ML-DFT-r2SCAN gives Gd5Sm3O12 (I212121, orthorhombic) a maximum squared thickness-shear coupling factor of 0.0 %.